Estimates, from a fitted model

LaYbTe3 / ML-estimated E_g / 0.62 electronvolts

What's the ML-estimated band gap of BeTe0.9Se0.1? It's 2.66 eV.